Machine-learning estimates for known or invented materials.

With ML-r2SCAN+rVV10, we obtain for Ag₂CdIn₂Se₅ (space group Cm) a phonon free energy at 100 K of 12.2 meV/atom.
Calculations on Rb2RuO4 (space group P21/c) with ML-DFT-r2SCAN yield an average volume per atom of 19.8 Å³/atom.
Calculations on Ba₂HgO₂At₂ (space group C2/m) with ML-r2SCAN + spin-orbit coupling yield a r²SCAN bandgap including SOC of 2.48 eV.
With ML-DFT-r2SCAN, we obtain for SrNi2Mg (space group R-3m) a visible light transmission (VLT) through a 10 nm film of 34.2 %.